Machine-learning estimates, not calculations

formula, functional, remark, work of separation per unit area [J m⁻²]
CoGa(111)/CaF₂(111) stack, ML-predicted r2SCAN+rVV10, this method failed a lab check: work of separation, 0.99
YPd₃(111)/InF₃(011̄2) stack, ML-predicted r2SCAN+rVV10, this method failed a lab check: work of separation, 1.64